# A fitted model's guesses for real and hypothetical materials

When melt-quenched amorphous Ge₀.₇₆Zn₀.₁₄Lu₀.₁Ox is calculated with ML-r2SCAN+rVV10 (remark: a learned potential made the glass), the density ρ is 4.8 g/cm³. When melt-quenched amorphous silicon lanthanum zirconium oxynitride (Si₀.₆₃La₀.₂₇Zr₀.₁O₀.₃₉₉N₀.₉₇₇) is calculated with ML-r2SCAN+rVV10 (remark: a learned potential made the glass), the density ρ is 4.4 g/cm³. When a-Co₀.₆₁B₀.₂₄Sc₀.₁₅ is calculated with ML-r2SCAN meta-GGA (remark: a learned potential made the glass), the density ρ is 6.8 g/cm³. When a-Co₀.₅₇Fe₀.₂₇B₀.₁₆ is calculated with ML-r2SCAN meta-GGA (remark: a learned potential made the glass), the density ρ is 8.1 g/cm³. We ran ML-r2SCAN+rVV10 on melt-quenched amorphous Si₀.₇₅Ca₀.₁₉Y₀.₀₆O₁.₇₈ (remark: a learned potential made the glass) and found that its density ρ is 2.6 g/cm³. When melt-quenched amorphous Al₀.₇₃Si₀.₁₅Ta₀.₁₂O₁.₆₉ is calculated with ML-r2SCAN+rVV10 (remark: a learned potential made the glass), the density ρ is 3.9 g/cm³. We ran ML-r2SCAN+rVV10 on melt-quenched amorphous Nb₀.₅₉Zr₀.₄₁O₂.₂₉ (remark: a learned potential made the glass) and found that its density ρ is 4.9 g/cm³. We ran ML-r2SCAN+rVV10 on amorphous Ga45Ta39Fe16 oxide (remark: a learned potential made the glass) and found that its density ρ is 6.4 g/cm³. When amorphous W45B21P18La16 oxide is calculated with ML-r2SCAN+rVV10 (remark: a learned potential made the glass), the density ρ is 4.7 g/cm³. We ran ML-r2SCAN+rVV10 on melt-quenched amorphous Zr₀.₄₁Hf₀.₃₉Al₀.₂O₁.₉ (remark: a learned potential made the glass) and found that its density ρ is 6.8 g/cm³. We ran ML-r2SCAN+rVV10 on a-Hf–Al–Sc–Y–O–N (24 at.% Hf, 9.1 at.% Al, 1.8 at.% Sc, 1.5 at.% Y, 57.9 at.% O and 5.7 at.% N) (remark: a learned potential made the glass) and found that its density ρ is 7.9 g/cm³. When amorphous Ge67Hf20Zr13 oxide is calculated with ML-r2SCAN+rVV10 (remark: a learned potential made the glass), the density ρ is 5.1 g/cm³.